* YSc₂In₃Se₆ [C2/m], Ti-for-Y substitution: ML-r2SCAN+rVV10 with HSE06 band edges (remark: further charges may be stable) (0/-1) CTL above the VBM 0.3 eV
* HfO2 [P21/c], Sm on Hf's site: ML-HSE06 (remark: further charges may be stable; 4f levels left out) (0/-1) CTL above the VBM 0.6 eV